A fitted model's guesses for known or invented materials.

Q: What does ML-DFT-r2SCAN give for trigonal V4Zn2CN (space group P-3m1)?
A: The G-modulus is 115 GPa.

Task: estimate the ML-r2SCAN+rVV10 result for glassy Zn0.61Ge0.14W0.14Si0.11O1.53 (remark: a learned potential made the glass).
Answer: formation energy per atom (E_form) -1.94 eV per atom

Q: What does ML-DFT-r2SCAN give for the (001) surface of monoclinic Pb2VO(PO4)2 (space group P21/c)?
A: The IP is 5.82 eV.

Q: What does ML-DFT-HSE06 give for glassy LaSiOxNy (La:Si = 67:33, O:N = 80:20) (remark: a learned potential made the glass)?
A: The estimated bandgap with tail states is 4.14 eV.